Estimates, from a fitted model

# ML-estimated band gap [eV]
Sm₃Zn₃CdAs₃S₄ | 1.41
rhombohedral CeAg₆Li₀.₃₆N₈.₆₄O₂₇ (R3̄c, #167) | 3.02
GaNa(MoO₄)₂ | 4.00
orthorhombic Mg₂GdGaSe₅ (Cmc2₁, #36) | 2.32
CdPtO3 | 1.77
Nb2V2PbO11 | 1.99
Ca₁.₉₂Ba₀.₀₈Sn | 0.85
Ba₃Sm₆W₅O₂₇ | 3.87
GdCuO2 | 3.58
FeTiTeO6 | 2.31
BaPt(PO₄)₂ | 2.53
Na₀.₁₅Cs₀.₈₅CdSb | 0.50
Na₂IrWS₆ | 1.60
Y0.16Ga0.84N | 3.20
scandium iodide | 2.76
CeFe2C4S4N5 | 2.86
LiFe₀.₃₂Zn₀.₆₈MoClO₄ | 2.46
hexagonal La₀.₆₂Ga₁.₃₈Se₃ (P6₁, #169) | 2.18
Ga₁.₈₈Cu₀.₁₂O₃ | 4.08
Zn₀.₉₈Mg₀.₀₂Se | 2.72
AlH₆CBr₃N₃ | 4.29
SrCaHfTe₄ | 1.07
Al₀.₉₄In₀.₀₆N | 5.33
Cd₄Al₂Te₂Se₅ | 2.20
AlSnPSe | 1.17
Ag₂Ga₂GeS₆ | 2.73
Na₃Rb₂PSe₅ | 2.35
cubic Rb₃La₀.₇Gd₀.₃Cl₆ (Fm3̄m, #225) | 5.95
cubic Zn₀.₄₁Co₀.₅₉O (Fm3̄m, #225) | 2.86
Bi₂SCl₂O₁₁ | 4.42
rhombohedral Ca₀.₀₁Bi₁.₉₉Se₃ (R3̄m, #166) | 0.29
Rb₂TiI₆ | 0.95